At the ML-r2SCAN+rVV10 level, B$_8$H$_6$ClFO$_3$ (space group P2$_1$) shows an estimated band gap of 4.24 eV. According to ML-r2SCAN, quasi-harmonic to first order, YTa$_3$Fe$_5$Si$_9$ (space group P2$_1$) has a mean linear thermal expansion at 300 K by r2SCAN of 8.2 10⁻⁶/K. At the ML-DFT-r2SCAN level, Ti$_4$SiN$_2$ (space group Cmcm) shows a resistivity at 300 K of 48 μΩ cm. At the ML-DFT-r2SCAN level, Mg$_2$Cu$_3$Ge (space group P4$_1$32) shows a formation energy of -0.16 eV/atom.